Estimated by a model fitted to DFT

ML-estimated r2SCAN+rVV10 run on tetragonal Ba3SiO5 (001) grown on cubic Rb2TeCl6 (100) finished: work of separation = 0.42 J/m²
ML-estimated r2SCAN+rVV10 run on cubic Co2MnSi (110) grown on orthorhombic V2MoO8 (010) (remark: this method failed a lab check: work of separation) finished: work of separation = 2.04 J/m²